According to ML-r²SCAN, a V_{O}× center in barium lanthanum copper oxide BaLa₂CuO₅ in #127 (under oxygen-rich conditions) has a defect formation enthalpy ΔHf of 3.73 eV.
According to ML-r2SCAN+rVV10, hexagonal HfB₂(101̄1) on top of rhombohedral IrF₃(011̄2) (remark: this method failed a lab check) has a separation work of 2.59 J m-2.
At the ML-r²SCAN level, AlHfSiOxNy glass (Al:Hf:Si = 63:29:8, O:N = 78:22) (remark: a learned potential made the glass) shows a static dielectric constant of 12.2.
According to ML-HSE06 + spin-orbit coupling, the junction between In₀.₃₇₅Ga₀.₆₂₅As₀.₄₃₇₅Sb₀.₅₆₂₅ and Al₀.₆₈₇₅Ga₀.₃₁₂₅As₀.₁₂₅P₀.₈₇₅ (substrate: GaAs₀.₉₃₇₅Sb₀.₀₆₂₅(001)) (remark: this method failed a lab check) has a CBM of Al₀.₆₈₇₅Ga₀.₃₁₂₅As₀.₁₂₅P₀.₈₇₅ relative to In₀.₃₇₅Ga₀.₆₂₅As₀.₄₃₇₅Sb₀.₅₆₂₅ of -0.06 eV.
According to an ML model of a learned potential, Si₀.₈₁Ta₀.₁₄La₀.₀₅O₂.₀₄₅ glass has a density ρ of 3.06 g/cm³.
At the ML-r²SCAN level, a (110) slab of intermetallic Nb₆CuZr in #200 shows a γ_surf of 2.29 J m-2.
At the ML-HSE06 level, Cl on S's site in NbS3 in P21/c (remark: further charges may be stable) shows a (0/+1) donor level above the valence band of 0.27 eV.
According to ML-r²SCAN, the (101) surface of Y3Ir2Ga2 in Pbcm has a γ_surf of 1.27 J m-2.
At the ML-r²SCAN level, a (110) slab of bismuth cadmium oxide Bi₇CdO₁₂ in #15 shows a γ_surf of 0.33 J m-2.
At the ML-r2SCAN with HSE06 band edges level, a vanadium substitutional on Sb in half-Heusler NiYSb (at the allowed chemical potentials that minimize its formation energy) (remark: further charges may be stable) shows a defect formation energy at mid-gap of 2.02 eV.
At the ML-r2SCAN+rVV10 with HSE06 band edges level, tetragonal Hf₃Te₂(001)/rhombohedral Ge₄As₂Te₇(0001) (remark: this method failed a lab check) shows a Schottky barrier to the conduction band of 0.05 eV.
According to ML-r²SCAN, CaSiMoPdS7 in Pbam has a G-modulus of 14.5 GPa.